Surrogate-model predictions for real and hypothetical materials (not first-principles results):

At the ML-r2SCAN meta-GGA level, TiAgRuIr in F-43m, cubic shows a λ × ρ<sub>0</sub> of 9.0 ×10⁻¹⁶ Ω m².
According to ML-r2SCAN meta-GGA, Sc<sub>3</sub>SnN in R-3m, rhombohedral has a ZPE of 44.7 meV per atom.